## monoclinic Y5Si2 in C2/c, #15
ML-r2SCAN, quasi-harmonic to first order results
mean linear thermal expansion coefficient at room temperature from r2SCAN: 9.6 ppm/°C